Estimates from a network trained on simulations for possibly hypothetical materials (not first-principles results).

When sodium chromium oxide (R-3m) is calculated with ML-r2SCAN+U, the ω<sub>LO</sub>,max at Γ is 647 cm^-1.
When Ba4In2Te2S5 (P4/mbm) is calculated with ML-r2SCAN+rVV10, the ω<sub>LO</sub>,max at Γ is 350 cm^-1.
When BaB<sub>4</sub>S<sub>7</sub> (Pmn2<sub>1</sub>) is calculated with ML-r2SCAN, the ω<sub>LO</sub>,max at Γ is 767 cm^-1.
We ran ML-r2SCAN on Na<sub>2</sub>Sr<sub>5</sub>MgSi<sub>2</sub>O<sub>11</sub> (P-1) and found that its ω<sub>LO</sub>,max at Γ is 993 cm^-1.
When Cs4MgBi2 (P21/c) is calculated with ML-r2SCAN, the ω<sub>LO</sub>,max at Γ is 272 cm^-1.
We ran ML-r2SCAN on InTa<sub>3</sub>O<sub>9</sub> (C2/m) and found that its ω<sub>LO</sub>,max at Γ is 971 cm^-1.
We ran ML-r2SCAN+rVV10 on LiTlBr<sub>4</sub> (P2<sub>1</sub>/c) and found that its ω<sub>LO</sub>,max at Γ is 301 cm^-1.
We ran ML-r2SCAN on Ag<sub>2</sub>ZnCr<sub>2</sub>O<sub>8</sub> (Amm2) and found that its ω<sub>LO</sub>,max at Γ is 977 cm^-1.
When Ag<sub>4</sub>(SO<sub>4</sub>)Te (P2<sub>1</sub>3) is calculated with ML-r2SCAN, the ω<sub>LO</sub>,max at Γ is 1083 cm^-1.
We ran ML-r2SCAN+rVV10 on C<sub>10</sub>Li<sub>12</sub>O<sub>14</sub>Y<sub>2</sub> (P-1) and found that its ω<sub>LO</sub>,max at Γ is 1915 cm^-1.
When Ba<sub>3</sub>Nb<sub>2</sub>O<sub>2</sub>(PO<sub>4</sub>)<sub>4</sub> (P-1) is calculated with ML-r2SCAN, the ω<sub>LO</sub>,max at Γ is 1222 cm^-1.
We ran ML-r2SCAN on WSi<sub>2</sub>P<sub>4</sub> (R3m) and found that its ω<sub>LO</sub>,max at Γ is 547 cm^-1.
When magnesium selenide (I4/m) is calculated with ML-r2SCAN+rVV10, the ω<sub>LO</sub>,max at Γ is 361 cm^-1.
When tin(II) fluoride (C2/m) is calculated with ML-r2SCAN+rVV10, the ω<sub>LO</sub>,max at Γ is 496 cm^-1.
When MnSe<sub>2</sub>O<sub>5</sub> (Pbcn) is calculated with ML-r2SCAN, the ω<sub>LO</sub>,max at Γ is 889 cm^-1.
We ran ML-r2SCAN on Li4As2O7 (P-1) and found that its ω<sub>LO</sub>,max at Γ is 960 cm^-1.